* amorphous As59Ge23W10Mg8 oxide: ML-r2SCAN+rVV10 (remark: a learned potential made the glass) average distance between bonded atoms 1.82 Å